{"compound": "NiFe(PO4)2", "space_group": "P2_1/m, No. 11", "system": "(001) face", "method": "an ML model of the study of adsorption in HSE06+D4 (starting from r2SCAN's structures)", "OH adsorption energy (HSE06+D4) [eV]": 1.6}